Machine-learning estimates for materials that may not exist.

We ran ML-r2SCAN meta-GGA on Ca2Bi2O5 [P2_1/c, #14] (at a temperature of 300 K) and found that its 50% quantile of the κ_L-weighted phonon frequency distribution is 39.6 cm^-1. When Ca3PF3 [Pm-3m, #221] (at a temperature of 300 K) is calculated with ML-r2SCAN meta-GGA, the 50% quantile of the κ_L-weighted phonon frequency distribution is 99 cm^-1. We ran ML-r2SCAN+rVV10 on Ce3Cu3Sb4 [I-43d, #220] (at a temperature of 300 K) and found that its 50% quantile of the κ_L-weighted phonon frequency distribution is 45.2 cm^-1. When Ca2MnGaCl5 [Ima2, #46] (at a temperature of 300 K) is calculated with ML-r2SCAN+U, the 50% quantile of the κ_L-weighted phonon frequency distribution is 37.8 cm^-1.